Estimates, from a fitted model

ML-estimated formation enthalpy [eV/atom]
Ce₂Al | -0.31
CaVN₂ (R3̄m) | -1.3
Si₀.₇₁Ge₀.₂₉ (Fd3̄m) | -0.05
Er₂P | -1.2
Pd₃Pt₈Se₄ | -0.16
La₂Ce₃Zr₆O₂₁ | -3.8
Ti₀.₁₄Zr₀.₈₆O₂ | -3.7
ZnSi₂ | 0.00
C₃N₃.₆O₀.₄ | 0.32
CsNdCl₄ (P6̄) | -2.6
Gd₃AlP₄S₁₆ | -1.1
Cl₇Se₈ | -0.27
BiEuO₃ | -2.4
CeCr₄Ga₈ (I4/mmm) | -0.27
Ru₀.₈Cu₀.₂O₂ | -1.0
CaAs10 | -0.22
Cd(YO₂)₂ | -3.2
Li3GaP2O8 | -2.6
LiSb | -0.44
Be₂Si₂Ag₂S₇ | -0.79
Pb0.72Cd0.28I2 | -0.61
FeBrO | -1.3
NiAg9 | 0.05
Nd3Al2N5 | -1.6